Approximate values from a learned model for materials that may not exist

CsRbRe$_2$O$_8$ [#62] by ML-PBE0 (remark: without LO-TO splitting) => top optical phonon 1033 cm⁻¹
Sr$_4$Ti$_3$Nb$_2$O$_{15}$ [#166], temperature: 300 by ML-r²SCAN => mean lattice thermal conductivity with one isotope of each element at 300 K by the Boltzmann equation in r2SCAN 2.8 W/(m K)
LaP$_3$O$_9$·3H$_2$O (21$\bar{3}$0) [#174] by an ML model of the study of adsorption in HSE06 (starting from r²SCAN's structures) => adsorption energy of CO by HSE06 -0.2 eV
Sr$_2$YInS$_5$ (113) [#43], from the bulk band edges by ML-r²SCAN => ionization potential 5.7 eV
Tl$_4$Bi$_3$Sb [#215] by ML-GGA-PBEsol => resistivity at 300 K 91 μΩ cm
Nb$_2$AlC contact on SiGe(001) by ML-r²SCAN with HSE06 band edges (remark: this method failed a lab check) => electron barrier 0.5 eV
junction between Ca$_x$Pb$_{1-x}$SnO$_3$ (x = 0.5) and K$_{0.5}$Ag$_{0.5}$Nb$_{0.75}$Sb$_{0.25}$O$_3$ grown on CaTiO$_3$(001) by an ML model of a dielectric-dependent hybrid+SOC (remark: this method failed a lab check) => hole barrier from the first layer into the second 0.7 eV
Ca$_4$Bi$_2$RuN$_4$O$_5$ [#129] by ML-r²SCAN+rVV10 => energy of formation -1.5 eV per atom
SiAl$_4$Se$_4$ (100) [#82] by ML-r²SCAN => surface energy 0.7 J/m²
Tm$_4$S$_3$ [#65] by ML-r²SCAN, quasi-harmonic to first order => mean linear thermal expansion at 300 K by r2SCAN 10 10⁻⁶/K
CaFeGa6 [P4/mmm], neutral Fe vacancy, Fe-rich by ML-r²SCAN => defect formation energy 0.6 eV
amorphous Y0.8Ta0.2O1.7 on Si3Ge by ML-r²SCAN with hybrid band edges (remark: a learned potential made the glass; this method failed a lab check) => electron barrier 1.8 eV
MgInAlTe$_2$Se$_2$ [#1] by ML-r²SCAN and r²SCAN+rVV10 => electronic permittivity 6.3
junction between Hg$_{0.25}$Zn$_{0.75}$S$_{0.5625}$Se$_{0.4375}$ and ZnS$_{1-x}$Se$_x$ (x = 0.5) grown on In$_{0.125}$Ga$_{0.875}$As(110) by ML-HSE06+SOC (remark: this method failed a lab check) => hole barrier from the first layer into the second 0.1 eV
LaGaO3/PbTiO3 on SrZrO3(001) by an ML model of a dielectric-dependent hybrid+SOC (remark: this method failed a lab check) => electron barrier from the first layer into the second -1.8 eV
ZnCdTeSe [#2] by ML-r²SCAN+rVV10 => energy of formation -0.6 eV per atom